| compound | functional | remark | work of adhesion (limited to the metal's work of cohesion) [J/m2] |
|---|---|---|---|
| RuAl(110)/BaF$_{2}$(110) interface | ML-r²SCAN+rVV10 | this method failed a lab check | 0.495 |
| Ca(111)/corundum-type Al$_{2}$O$_{3}$(01−12) interface | ML-r²SCAN+rVV10 | this method failed a lab check | 1.13 |
| TiAl(101)/baddeleyite-type HfO$_{2}$(−111) interface | ML-r²SCAN+rVV10 | this method failed a lab check | 1.70 |
| AgMg(110)/TaSi$_{2}$(10−11) interface | ML-r²SCAN+rVV10 | this method failed a lab check | 2.17 |
| Ag(001)/Mg-terminated KMgF$_{3}$(001) interface | ML-r²SCAN+rVV10 | this method failed a lab check | 0.456 |
| Ru(0001)/Nb$_{2}$C(01−12) interface | ML-r²SCAN+rVV10 | this method failed a lab check | 4.14 |
| Rh(111)/N-terminated ε-TaN-type TaN(11−21) interface | ML-r²SCAN+rVV10 | this method failed a lab check | 3.43 |
| TiN(001) on V-ended V2AlC(0001) (211 MAX structure) | ML-r²SCAN+rVV10 | this method failed a lab check | 3.00 |
| Cr(110)/B-terminated Ta$_{2}$B(001) interface | ML-r²SCAN+rVV10 | this method failed a lab check | 4.87 |
| Pt(001)/Ta$_{3}$N$_{5}$(110) interface | ML-r²SCAN+rVV10 | this method failed a lab check | 2.06 |
| Rh(001)/NaTaO$_{3}$(120) interface | ML-r²SCAN+rVV10 | this method failed a lab check | 1.27 |
| Ir(111)/Hf-terminated HfB$_{2}$(0001) interface | ML-r²SCAN+rVV10 | this method failed a lab check | 6.1 |
| W(110)/CaSnO$_{3}$(001) interface | ML-r²SCAN+rVV10 | this method failed a lab check | 3.18 |
| Pt(001)/CoSi$_{2}$(111) interface | ML-r²SCAN+rVV10 | this method failed a lab check | 4.61 |
| Cu$_{3}$Au(111)/Nb$_{2}$C(01−11) interface | ML-r²SCAN+rVV10 | this method failed a lab check | 3.11 |
| Ce(001)/Hf-terminated HfB$_{2}$(0001) interface | ML-r²SCAN+rVV10 | this method failed a lab check | 2.91 |
| Bi(0001) on LaPO4(010) (monazite structure) | ML-r²SCAN+rVV10 | this method failed a lab check | 0.280 |
| Ca(001) on HfSi2(101) (C49 structure) | ML-r²SCAN+rVV10 | this method failed a lab check | 1.06 |
| Re(0001) on MoB2(10−14) (rhombohedral MoB2 structure) | ML-r²SCAN+rVV10 | this method failed a lab check | 4.58 |
| In(101)/BaO-terminated BaTiO$_{3}$(001) interface | ML-r²SCAN+rVV10 | this method failed a lab check | 0.57 |
| Sn(100)/Hf-terminated SrHfO$_{3}$(101) interface | ML-r²SCAN+rVV10 | this method failed a lab check | 0.73 |
| Rh(001) on NiGe(111) (MnP structure) | ML-r²SCAN+rVV10 | this method failed a lab check | 4.06 |
| Ag(111) on Sr-ended SrVO3(001) (cubic perovskite structure) | ML-r²SCAN+rVV10 | this method failed a lab check | 0.91 |
| Be(0001)/HfC(110) interface | ML-r²SCAN+rVV10 | this method failed a lab check | 3.97 |
| Ba(110) on IrSi(010) (MnP structure) | ML-r²SCAN+rVV10 | this method failed a lab check | 0.79 |
| Rh(001)/LaGaO$_{3}$(010) interface | ML-r²SCAN+rVV10 | this method failed a lab check | 2.47 |
| Cu(001)/anatase-type TiO$_{2}$(001) interface | ML-r²SCAN+rVV10 | this method failed a lab check | 1.22 |
| Sn(100)/ZnO(10−10) interface | ML-r²SCAN+rVV10 | this method failed a lab check | 0.98 |
| Sb(0001)/MgTiO$_{3}$(0001) interface | ML-r²SCAN+rVV10 | this method failed a lab check | 0.379 |
| Mo(110) on LiTaO3(10−10) (lithium niobate structure) | ML-r²SCAN+rVV10 | this method failed a lab check | 1.82 |
| Ni(111)/SrF$_{2}$(110) interface | ML-r²SCAN+rVV10 | this method failed a lab check | 0.55 |
| Au(001)/TiAl-terminated Ti$_{3}$AlC(001) interface | ML-r²SCAN+rVV10 | this method failed a lab check | 2.77 |